Rough figures, taken from calculations and perturbed at random

{"formula": "HfO4Zr", "sg": "Pc", "case": "tungsten at the hafnium position paired with magnesium at the hafnium position, ordered alloy", "xc": "approximate HSE06", "remark": "some electrons of Mg_Hf–W_Hf(-5) may be the host's own; Mg_Hf–W_Hf(-5) may not be converged", "(3-/5-) charge transition level below the CBM [eV]": 0.01}
{"formula": "AsGa", "case": "oxygen hopping between interstitial positions, net charge 0", "xc": "approximate r2SCAN", "ΔE_m for 3D migration [eV]": 1.65}
{"formula": "monoclinic HfO2", "case": "sulfur at the oxygen position paired with carbon at the oxygen position", "xc": "approximate HSE06", "remark": "a level of C_O–S_O may be missing", "(0/2-) charge transition level below the CBM [eV]": 1.9}
{"formula": "bixbyite In2O3", "case": "tungsten at the indium position paired with tin at the indium position", "xc": "approximate HSE06", "(4+/3+) charge transition level above the VBM [eV]": 2.26}
{"formula": "4H-CSi", "sg": "P6_3mc", "case": "phosphorus at the carbon position paired with chlorine at the carbon position", "xc": "approximate HSE06", "remark": "Cl_C–P_C(+4) may not be converged", "(4+/3+) charge transition level above the VBM [eV]": 0.92}
{"formula": "theta-Al2O3", "case": "nitrogen at the oxygen position paired with nitrogen at the oxygen position", "xc": "approximate HSE06", "(0/2-) charge transition level above the VBM [eV]": 3.86}
{"formula": "wurtzite AlN", "sg": "P63mc", "case": "Hf on Al's site next to S on N's site", "xc": "approximate HSE06", "pairing energy (n-type limit, E_F = E_c, > 0 is attractive) [eV]": 0.92}
{"formula": "GaN", "case": "fluorine at the nitrogen position paired with fluorine at the nitrogen position", "xc": "approximate HSE06", "pairing energy (F_N^2+ + F_N^2+ ⇌ (F_N-F_N)^4+, > 0 is attractive) [eV]": -1.68}
{"formula": "zinc-blende InP", "sg": "F-43m", "case": "O on P's site next to Zn on In's site", "xc": "approximate HSE06", "pairing energy (n-type limit, E_F = E_c, > 0 is attractive) [eV]": 0.5}
{"formula": "InGaZnO4", "sg": "P2/m", "case": "Al on Ga's site next to a vacancy of Ga, an ordered alloy", "xc": "approximate HSE06", "remark": "Al_Ga–v_Ga can rearrange into a lower defect; v_Ga(-2) can rearrange into a lower defect; v_Ga can rearrange into a lower defect", "pairing energy (Al_Ga^0 + V_Ga^2- ⇌ (Al_Ga-V_Ga)^2-, > 0 is attractive) [eV]": 0.5}
{"formula": "α-quartz SiO2", "sg": "P3221", "case": "Zr on Si's site next to interstitial Cu", "xc": "approximate HSE06", "pairing energy (Zr_Si^0 + Cu_i^2+ ⇌ (Zr_Si-Cu_i)^2+, > 0 is attractive) [eV]": 0.21}
{"formula": "diamond cubic Si", "sg": "Fd-3m", "case": "Sn on Si's site next to Zn on Si's site", "xc": "approximate HSE06", "remark": "at or just beyond a band edge in HSE06", "(+/0) charge transition level above the VBM [eV]": -0.09}
{"formula": "wurtzite ZnO", "sg": "P63mc", "case": "S on O's site next to a vacancy of Zn", "xc": "approximate HSE06", "remark": "S_O–v_Zn can rearrange into a lower defect", "pairing energy (S_O^0 + V_Zn^0 ⇌ (S_O-V_Zn)^0, > 0 is attractive) [eV]": 3.07}
{"formula": "HfO4Si", "sg": "I4_1/amd", "case": "nitrogen at the oxygen position paired with boron at the silicon position", "xc": "approximate HSE06", "remark": "B_Si–N_O(+4) has rearranged away from the named sites", "pairing energy (B_Si^0 + N_O^4+ ⇌ (B_Si-N_O)^4+, > 0 is attractive) [eV]": 4.79}
{"formula": "cubic diamond (C)", "case": "substitutional boron impurity paired with a substitutional aluminum impurity", "xc": "approximate HSE06", "pairing energy (neutral pair from neutral constituents, > 0 is attractive) [eV]": 1.82}
{"formula": "CdTe", "case": "nickel hopping between interstitial positions, net charge 0", "xc": "approximate r2SCAN", "remark": "The lowest form's or the saddle's largest moves, in the smaller cell and then in HSE06, add up to over 0.8 Å, so HSE06's value is less sure", "ΔE_m for 3D migration [eV]": 0.45}
{"formula": "cubic CaF2", "case": "hydrogen interstitial defect paired with lanthanum at the calcium position", "xc": "approximate HSE06", "remark": "the host may rearrange around La_Ca–H_i(-1); the host may rearrange around La_Ca–H_i(-2)", "(-/2-) charge transition level above the VBM [eV]": 9.3}
{"formula": "monoclinic O2Zr", "sg": "P2_1/c", "case": "vacancy on the zirconium sublattice paired with a vacancy on the oxygen sublattice", "xc": "approximate HSE06", "(2-/3-) charge transition level above the VBM [eV]": 5.61}
{"formula": "BN", "sg": "F-43m", "case": "titanium hopping between interstitial positions, zinc-blende, doubly positive", "xc": "approximate HSE06", "ΔE_m for 3D migration [eV]": 1.41}
{"formula": "CuAu-type As2GaIn", "case": "vacancy on the arsenic sublattice paired with silicon at the indium position, ordered alloy", "xc": "approximate HSE06", "pairing energy (Si_In^+ + V_As^+ ⇌ (Si_In-V_As)^2+, > 0 is attractive) [eV]": -0.43}